# Approximate values from a learned model for real and hypothetical materials (not first-principles results)

Nb$_{18}$Fe$_{7}$SiAu$_{7}$N$_{7}$ (space group P2$_{1}$/c) by ML-DFT (r2SCAN) => intraband plasma frequency 1.75 eV